Cr3GeAlSe7 in P63 / ML-DFT (r2SCAN) / transverse acoustic velocity 2.2 km s⁻¹